Machine-learning estimates, not calculations

Formula  Method  Remark  Separation work [J/m2]
rhombohedral Sr3P2O8(0001)/monoclinic Ta2O5(100) junction  surrogate r²SCAN+rVV10  -  0.9
cubic LaMg(110)/orthorhombic GdScO3(001) junction  surrogate r²SCAN+rVV10  this method failed a lab check: work of separation  1.8